Machine-learning estimates (not simulated directly).

Calculations on the ScIr/GaN (0001) interface with ML-r²SCAN yield an interfacial energy of 1.30 J/m^2.